Estimated by a model fitted to DFT

At the ML-HSE06 level, B on Hf's site next to interstitial Li in monoclinic HfO2 (remark: shallow levels aren't counted) shows an energy of the +1/0 transition above the valence band top of 0.78 eV.
According to surrogate HSE06, the nearest-neighbour configuration of the As_Zr substitutional defect and Cd on the Zr sublattice in monoclinic ZrO2 (space group P21/c) (remark: shallow levels aren't counted) has a 0/-1 thermodynamic level (from VBM) of 1.1 eV.
At the ML-predicted HSE06 level, the Hf-on-Al substitution in the first coordination shell of one Fe atom in place of a host Al atom in α-Al2O3 (remark: shallow levels aren't counted) shows a location of ε(-1/-2) above the valence band edge of 7.43 eV.
At the surrogate HSE06 level, the 1NN complex of the Cu_i defect with one H atom in an interstitial position in β-Ga2O3 (remark: shallow levels aren't counted) shows a +2/0 charge-state transition energy above the VBM of 3.6 eV.